Surrogate-model predictions for known or invented materials (not first-principles results):

ML-r²SCAN run on YTi₄N₅ in P1̄ finished: stiffness matrix element C44 = 164 GPa